Estimates, from a fitted model

For each compound: ML-estimated band gap [electronvolts]; ML-estimated shear modulus [GPa]
CoCr1.95Yb0.05S4: 0.81, 42.7
Ga4Sn11(NBr4)4: 2.32, 10.9
Li8CoGe2Br2O12: 3.43, 33.5
P21/m CdBiFO2: 3.06, 28.2
Cd7SiSb4As2: 0.48, 19.7
Zn8Te5: 1.33, 21.3
TiSn0.8Ge0.2O3: 2.02, 32.5
Fe4Ta0.6Ru1.4O9: 1.36, 68
Na3Ce6BrO10: 2.94, 45.8
Zn0.96Cd0.08Cu2.1Si0.48Ge0.48Se4: 1.64, 27.9
Ta3SiAs3O17: 4.28, 49.2
Cu1.5Zn0.5O: 1.86, 18.7
BiBrMgS2 (No. 12): 1.81, 21.0
TaAg1.2Na1.8O4: 3.10, 32.8
TlIn6AgS10: 1.89, 20.7
Sb4SnSe7: 0.74, 20.3
Li3PSe3I: 2.69, 10.8
Al0.5Ga0.5SbCl6: 3.77, 5.6
Ag3SiS4: 2.39, 13.6
Si(AgSe)3: 1.91, 9.4
K3Si3AgSe8: 2.46, 9.6
Cs2RbTlI6: 2.34, 4.59
Ga1.6La0.4O3: 4.62, 53
K2SrGeSe5: 2.35, 11.6